Within ML-r²SCAN, VPd14Zn [P4/mmm, no. 123] is found to have a plasma energy ħω_p of 3.9 eV.

monolayer MoSSe (Se side down) on CoSi2(110) was studied in ML-r²SCAN+rVV10, where its unrelaxed W_sep equals 0.6 J/m^2.

Within ML-r²SCAN, the (010) surface plane of Sc7InAs8O8 [Pmm2, no. 25] is found to have a work function Φ of 4.2 eV.

Within ML-HSE, Pb7Mn2Ge6O21 [R3c] is found to have an estimated E_g of 3.3 eV.

Within ML-r²SCAN+rVV10, Li5InSn [R3m, no. 160] is found to have a formation energy of -0.4 eV atom⁻¹.

Sr3Mg2Ga4 [P6/mmm] was studied in ML-r²SCAN, where its ρ(300 K) equals 47 μΩ cm.

ZnTi3N2 [P63/mmc, no. 194] was studied in ML-LDA, where its compression modulus equals 194 GPa.

Within ML-r²SCAN, UNi5Si3 [Pnma, no. 62] is found to have a plasma energy ħω_p of 1.7 eV.

The (10-11) surface plane of ZrNi3 [P63/mmc, no. 194] was studied in ML-r²SCAN+rVV10, where its E_surf equals 2.7 J/m^2.

BaTa2MnW3O17 [P312, no. 149] was studied in ML-r²SCAN+U, where its effective mass of a hole (m*_h) equals 6 m0.

a crystalline NbVC2/HfSiO4 gate stack, with 2 interfacial O atoms per nm² was studied in ML-r²SCAN (remark: a learned potential made the glass), where its rigid work of separation equals 1.6 J/m^2.

The (211) surface plane of Ta2Ni3Te8 [Pbam, no. 55] (from the bulk band edges) was studied in ML-HSE, where its ionization potential (IP) equals 5.1 eV.

The (010) surface plane of Bi2Si2O7 [Cc, no. 9] was studied in ML-r²SCAN, where its E_surf equals 0.7 J/m^2.

Within ML-r²SCAN, BiSc2O5 [Pc, no. 7] is found to have an ε_s of 25.

Within ML-HSE, Sr2ZnCoSe2S2 [P3m1, no. 156] is found to have an estimated E_g of 2.5 eV.

Within ML-r²SCAN, amorphous In62Se38 oxynitride with 28% N (remark: a learned potential made the glass) is found to have an energy of formation of -1.5 eV atom⁻¹.

Within ML-r²SCAN+rVV10 with HSE06 band edges, Mo (110)/CaWO4 (112) (scheelite type) is found to have a Schottky barrier height for electrons of 1.1 eV.

Cs4PbO4 [Cmcm, no. 63] was studied in ML-HSE, where its estimated E_g equals 3.3 eV.

Within ML-r²SCAN, Sr2La2Ti2Al2C11 [P-42m] is found to have a plasma energy ħω_p (r2SCAN) of 2.4 eV.

Ba3MgInAg3Rh5 [Imm2, no. 44] was studied in ML-r²SCAN, where its formation energy equals -0.2 eV atom⁻¹.

A barium-on-copper antisite in Ba16Cu7AgB8O40 [P-1, no. 2] (under the most favorable growth conditions for the defect) was studied in ML-r²SCAN with HSE06 band edges (remark: further charges may be stable), where its formation energy with the Fermi level at midgap equals 3.8 eV.

Within ML-r²SCAN, Y2VRh3 [R-3m, no. 166] is found to have a modulus of rigidity of 56 GPa.

Within ML-r²SCAN+rVV10, Zn2SnO4 (001) [spinel (100)] covered by Mg2Ge (110) (remark: this method failed a lab check) is found to have a work of separation (WoS) of 1.9 J/m^2.

The (001) surface plane of La8AuGa2 [C2/m, no. 12] was studied in ML-r²SCAN, where its energy of chlorine adsorption with the regularized-restored SCAN (r²SCAN) functional equals -3.2 eV.

Al on Zn's site in CaZn2As2 [P-3m1] (in the growth that favours it most) was studied in ML-r²SCAN with HSE06 band edges (remark: further charges may be stable), where its formation energy with the Fermi level at midgap equals 0.4 eV.

SrHg2 [P6/mmm, no. 191] was studied in ML-r²SCAN, where its estimated E_g equals 0.0 eV.

amorphous Sn46Te27Ga14In13 oxide was studied in ML-r²SCAN+rVV10 (remark: a learned potential made the glass), where its density equals 6.1 g/cm^3.

Within an ML model of a dielectric-dependent hybrid + SOC, a Na0.5Ag0.5NbO3/KTaO3 heterostructure on a (001) KTaO3 substrate (remark: this method failed a lab check) is found to have a valence band offset E_v(Na0.5Ag0.5NbO3) − E_v(KTaO3) of 0.7 eV.

Within ML-r²SCAN+rVV10, InP (111)B covered by SrSiO3 (10-1) (remark: this method failed a lab check) is found to have a work of separation (WoS) of 0.7 J/m^2.

Within ML-r²SCAN, Zr9Ga2C6 [P2/m, no. 10] is found to have a compression modulus of 155 GPa.

GeSe monolayer supported on HfSiS was studied in ML-r²SCAN+rVV10, where its unrelaxed W_sep equals 0.4 J/m^2.

Within ML-r²SCAN+rVV10 with HSE06 band edges, Immm Rb2PtS2(011) on I4/mmm Ba2ZnN2(110) is found to have a valence band offset E_v(Rb2PtS2) − E_v(Ba2ZnN2) of -0.6 eV.